# Properties predicted by machine learning for possibly hypothetical materials (not first-principles results)

At the ML-HSE06 hybrid DFT level, P substituting for O (P_{O}) in PdSe2O5 [No. 15] (remark: further charges may be stable) shows a transition level above valence band (0/-1) of 1.8 eV.
According to ML-HSE06 hybrid DFT, Bi vacancy in BiPO4 [P21/m] (remark: further charges may be stable) has a transition level above valence band (0/-1) of 1.3 eV.
According to ML-HSE06 hybrid DFT, In on the W site (In_{W}) in indium tungsten oxide (In2WO6) [No. 136] (remark: further charges may be stable) has a transition level above valence band (0/-1) of 1.0 eV.
According to ML-r²SCAN with HSE06 band edges, Li on the Si site (Li_{Si}) in Li2Ti3Si4S3O12 [No. 11] (remark: further charges may be stable) has a transition level above valence band (0/-1) of 0.9 eV.
At the ML-HSE06 hybrid DFT level, interstitial H in SrO3 [Aea2] (remark: further charges may be stable) shows a transition level above valence band (0/-1) of 1.1 eV.
At the ML-r²SCAN with HSE06 band edges level, a Bi monovacancy (V_{Bi}) in strontium bismuth telluride (Sr2Bi2Te5) [No. 164] (remark: further charges may be stable) shows a transition level above valence band (0/-1) of 0.2 eV.
According to ML-HSE06 hybrid DFT, Y on the Mo site (Y_{Mo}) in yttrium molybdate (Y2Mo3O12) [No. 60] (remark: further charges may be stable) has a transition level above valence band (0/-1) of 3.1 eV.
According to ML-HSE06 hybrid DFT, S substituting for F (S_{F}) in beta-aluminum trifluoride (remark: further charges may be stable) has a transition level above valence band (0/-1) of 6.6 eV.
At the ML-HSE06 hybrid DFT level, Mn substituting for Ga (Mn_{Ga}) in indium gallium nitride (InGaN2) [No. 186] (remark: further charges may be stable) shows a transition level above valence band (0/-1) of 1.1 eV.
At the ML-r²SCAN with HSE06 band edges level, Mg substituting for In (Mg_{In}) in indium tin oxide (In4Sn3O12) [No. 1] (remark: further charges may be stable) shows a transition level above valence band (0/-1) of 1.2 eV.
According to ML-r²SCAN+rVV10 with HSE06 band edges, B vacancy in Ga2BAsS2 [Fddd] (remark: further charges may be stable) has a transition level above valence band (0/-1) of 0.5 eV.
At the ML-HSE06 hybrid DFT level, C substituting for Te (C_{Te}) in cadmium aluminum telluride (CdAl2Te4) [No. 82] (remark: further charges may be stable) shows a transition level above valence band (0/-1) of 0.6 eV.
At the ML-HSE06 hybrid DFT level, S substituting for P (S_{P}) in PtSi3P2 [No. 1] (remark: further charges may be stable) shows a transition level above valence band (0/-1) of 1.1 eV.
According to ML-HSE06 hybrid DFT, S substituting for F (S_{F}) in SrCuSeF [No. 129] (remark: further charges may be stable) has a transition level above valence band (0/-1) of 0.0 eV.
According to ML-HSE06 hybrid DFT, a Ga monovacancy (V_{Ga}) in BiGaP2S6 [No. 176] (remark: further charges may be stable) has a transition level above valence band (0/-1) of 0.7 eV.
According to ML-r²SCAN with HSE06 band edges, a Te monovacancy (V_{Te}) in magnesium ditelluride (MgTe2) [No. 205] (remark: further charges may be stable) has a transition level above valence band (0/-1) of 1.5 eV.
At the ML-HSE06 hybrid DFT level, a Zn monovacancy (V_{Zn}) in ZnBeGe2N4 [No. 82] (remark: further charges may be stable) shows a transition level above valence band (0/-1) of 1.1 eV.
At the ML-HSE06 hybrid DFT level, interstitial F in TlHIF7 [P-1] (remark: further charges may be stable) shows a transition level above valence band (0/-1) of 1.9 eV.
According to ML-r²SCAN with HSE06 band edges, an Ag monovacancy (V_{Ag}) in Ag2CdHg3Nd2S8 [No. 1] (remark: further charges may be stable; 4f levels left out) has a transition level above valence band (0/-1) of 0.1 eV.
According to ML-r²SCAN with HSE06 band edges, Rh substituting for O (Rh_{O}) in Ga2GeO5 [No. 63] (remark: further charges may be stable) has a transition level above valence band (0/-1) of 3.1 eV.
According to ML-r²SCAN with HSE06 band edges, C on O's site in Sr2Bi2O5 [P21/m] (remark: further charges may be stable) has a transition level above valence band (0/-1) of 2.5 eV.
At the ML-HSE06 hybrid DFT level, Sr substituting for Na (Sr_{Na}) in sodium monoxide (Na2O) [No. 224] (remark: further charges may be stable) shows a transition level above valence band (0/-1) of 3.4 eV.
At the ML-HSE06 hybrid DFT level, a P interstitial (P_{i}) in strontium vanadium phosphide (Sr2VP3) [No. 15] (remark: further charges may be stable) shows a transition level above valence band (0/-1) of 0.8 eV.
At the ML-r²SCAN with HSE06 band edges level, Zn on Ga's site in GaAs [F-43m] (remark: further charges may be stable) shows a transition level above valence band (0/-1) of 0.0 eV.